# Properties predicted by machine learning for materials that may not exist (not simulated directly)

Compound, Symmetry, Method, Transverse sound speed [km/s]
Nb3MnIn2C2, No. 156, ML-r2SCAN, 3.39
Li3NpSn2Se6, No. 12, ML-r2SCAN, 1.96
Sr3PtSn3, No. 12, ML-r2SCAN, 2.01
MgSb4Se5, No. 82, ML-r2SCAN+rVV10, 1.25
BaCa4Se5, C2/m, ML-r2SCAN+rVV10, 2.78
Sc3PtGa2SnRh2, Amm2, ML-r2SCAN, 2.25
CaNiAuGa2, No. 129, ML-r2SCAN, 1.82
HfZrRuIr, No. 216, ML-r2SCAN, 2.05
Hf2TaCo2, No. 71, ML-r2SCAN, 1.98
MgAl4FeIr10, No. 10, ML-r2SCAN, 2.95
Y6IrSb2, No. 189, ML-r2SCAN+rVV10, 2.33
Zn2Sn2GeAu, No. 1, ML-r2SCAN, 1.71
Ba6GaRhW7Au, Cmmm, ML-r2SCAN, 1.56
Sc9InGa2Ir6, No. 123, ML-r2SCAN, 2.48
Y5Ta2C7, Cmmm, ML-r2SCAN, 3.66
V2Ir2Pd6Au3, No. 74, ML-r2SCAN, 2.11